Rough figures, taken from calculations and perturbed at random

| Compound | Space group | Case | Functional | Result |
|---|---|---|---|---|
| beta-Ga2O3 | C2/m, #12 | (Ti_Ga–Si_Ga) defect complex | approximate HSE06 | transition level above valence band (+2/+1) 2.94 eV |
| diamond-cubic Ge | Fd-3m | S on Ge's site next to interstitial O | approximate HSE06 | binding energy (positive if they attract) (between neutral defects) 0.45 eV |